cubic zinc sulfide (100) covered by TbMg(100) / ML-r2SCAN+rVV10 with HSE06 band edges (remark: this method failed a lab check; 4f levels left out) / p-type Schottky barrier height: 2.03 eV